Machine-learning estimates, not calculations

ML-estimated HSE06 gives the Al_In substitutional defect immediately neighbouring W on the In sublattice in ZB InP a complex binding energy for total charge 0 of -0.03 eV.
surrogate HSE06 predicts that a complex of one Y atom in place of a host Al atom and the Ba-on-Al substitution at nearest-neighbour separation in wurtzite AlN has a binding energy of the pair in charge state +1 of 0.21 eV.
ML-estimated HSE06 gives Br on O's site next to Sr on Hf's site in monoclinic HfO2 (remark: shallow levels aren't counted) a position of the +4/+3 level above the VBM of 0.14 eV.
ML-predicted HSE06 gives Hf on Ga's site next to I on N's site in wurtzite GaN (remark: shallow levels aren't counted) a charge transition level (+3/+1) below the conduction band minimum of 0.87 eV.
ML-estimated HSE06 gives the In_B-In_B complex in c-BN (remark: shallow levels aren't counted) a transition level above valence band (+2/+1) of 0.01 eV.
surrogate HSE06 predicts that F on O's site next to P on O's site in m-ZrO2 (remark: shallow levels aren't counted) has a charge transition level (+6/+4) below the conduction band minimum of 3.12 eV.
estimated HSE06 gives interstitial H next to interstitial Li in rutile SnO2 (space group P42/mnm) a Fermi-level-dependent binding energy at the valence band's top of -0.24 eV.
ML-predicted HSE06 gives a complex of an extra, interstitial Cr atom and a Cr interstitial in silicon a binding energy for Cr_i(0) + Cr_i(0) → Cr_i–Cr_i(0) of 0.98 eV.
ML-r2SCAN predicts that S_C–V_C pair in charge state -1 in SiC (space group P63mc) (4H) has a migration barrier of 3.48 eV.
estimated HSE06 gives a Zn_Al substitution paired with an O interstitial in corundum (Al2O3) (remark: shallow levels aren't counted) a position of the +2/+1 level above the VBM of 0.16 eV.
estimated HSE06 gives a complex of one Y atom in place of a host Ga atom and an interstitial Ga atom at nearest-neighbour separation in beta-Ga2O3 (space group C2/m) a binding energy of the pair in charge state +1 of 0.23 eV.
ML-predicted HSE06 predicts that the Nb_Mg substitutional defect in the first coordination shell of the V_Mg defect in rock-salt MgO has a binding energy of the complex formed via Nb_Mg(+3) + v_Mg(-2) → Nb_Mg–v_Mg(+1) of 2.78 eV.
estimated HSE06 predicts that a nearest-neighbor pair of Sn on the Ti site and In replacing a Ti atom in rutile TiO2 has a binding energy (positive if they attract) (Fermi level at mid-gap) of -0.09 eV.
ML-predicted r2SCAN predicts that Cr in interstitial configuration, q = +1 in WSe2 (space group P63/mmc) (bulk 2H) has an activation energy for migration of 0.94 eV.
ML-estimated HSE06 gives the N_O substitutional defect as a nearest neighbour of one Y atom in place of a host Hf atom in Hf0.5Zr0.5O2 in hafnia's polar orthorhombic form, with Hf and Zr in alternate (001) planes (remark: shallow levels aren't counted) a depth of the +4/+3 level below the CBM of 4.33 eV.
ML-predicted r2SCAN predicts that As(C) diffusing via V(C) carrying total charge -1 in C (diamond-cubic) has a kinetic barrier to long-range diffusion of 8.48 eV.
estimated HSE06 predicts that the Ga_Mo-Ta_Mo complex in bulk 2H-MoS2 has a binding energy for E_F pinned at the valence band's top of 0.21 eV.
ML-estimated HSE06 gives a single H interstitial and one Ca atom in place of a host Zn atom side by side in zinc-blende ZnSe (space group F-43m) (remark: shallow levels aren't counted) a +1/-1 level, VBM-referenced of 1.75 eV.
ML-HSE06 gives interstitial F atoms with charge +1 in Sc2O3 (bixbyite) a kinetic barrier to long-range diffusion of 2.72 eV.
surrogate HSE06 predicts that interstitial S, q = +2 in SiGe, ordered as zinc blende (the real alloy is random) has a migration barrier of 1.45 eV.
ML-predicted HSE06 gives the nearest-neighbour pair of Fe occupying one Si site and H at an interstitial site in zircon, ZrSiO4 a binding energy with the Fermi level at mid-gap of 0.77 eV.
estimated r2SCAN gives the interstitial H atom in the +1 charge state in SiO2 (space group P3221) (α-quartz) an energy barrier for diffusion (excluding formation) of 0.46 eV.
estimated HSE06 gives the nearest-neighbour configuration of a vacancy left by a missing As atom and the Y-on-Ga substitution in CuAu-I ordered InGaAs2 (space group P-4m2) (an ordered alloy) a pair binding energy at total charge +1 of 0.48 eV.
estimated r2SCAN predicts that vacancy-mediated Fe_Ni (V_Ni partner) in Ni (fcc) has a kinetic barrier to long-range diffusion of 1.19 eV.